Estimates for ideal, clean interfaces

compound	method	work of interfacial separation [J m-2]
beryllium aluminate (100) [Pnma] on magnesium antimonide (10-11) [P-3m1]	ML-estimated r2SCAN+rVV10	1.88
Pnnm CuSe2(010) on Im-3m W(111)	ML-estimated r2SCAN+rVV10	3.61
I4/mcm CuAl2(110) on P6/mmm YCu5(11-21)	ML-estimated r2SCAN+rVV10	2.85
barium calcium tungstate (110) [I4/m] on CaNb2O4(100) [Pbcm]	ML-estimated r2SCAN+rVV10	1.55